Within ML-r2SCAN, hexagonal Zn₂Co₃Tm (space group P6/mmm) is found to have a lightness (L*) of 79.4. Within ML-r2SCAN, Sc2Al3O (space group P63/mmc) is found to have a lightness (L*) of 79.5. tetragonal AlGaAu₂La (space group P4/nmm) was studied in ML-r2SCAN, where its lightness (L*) equals 79.3. tetragonal Rh₄Ir₅Mg (space group P4/mmm) was studied in ML-r2SCAN, where its lightness (L*) equals 89.7. LaCuZn (space group P213) was studied in ML-r2SCAN, where its lightness (L*) equals 83.0. Within ML-r2SCAN, SrMgRhZn (space group R3m) is found to have a lightness (L*) of 79.9. CaGa2IrRh (space group P-6m2) was studied in ML-r2SCAN, where its lightness (L*) equals 81.4. Within ML-r2SCAN, monoclinic Au₄Ag₃Ni₃Zn₈ (space group C2/m) is found to have a lightness (L*) of 83.4. rhombohedral AlGaPdSr (space group R3m) was studied in ML-r2SCAN, where its lightness (L*) equals 76.8. tetragonal RuOs₄Al₃Ti₂Ta₂ (space group P-42m) was studied in ML-r2SCAN, where its lightness (L*) equals 77.5. tetragonal UGeS (space group P4/nmm) was studied in ML-r2SCAN, where its lightness (L*) equals 69.6. Within ML-r2SCAN, tetragonal Rh₅Pd₄Cu₉Hf (space group I-4m2) is found to have a lightness (L*) of 81.6. Within ML-r2SCAN, Sr2La3MgZnIn4Ga4 (space group Cm) is found to have a lightness (L*) of 82.2. NiSi2As3 (space group Imm2) was studied in ML-r2SCAN, where its lightness (L*) equals 70.9. orthorhombic RhCoMnNb (space group Pmmm) was studied in ML-r2SCAN, where its lightness (L*) equals 79.4. tetragonal RhCo₂Si (space group P4/mmm) was studied in ML-r2SCAN, where its lightness (L*) equals 79.5.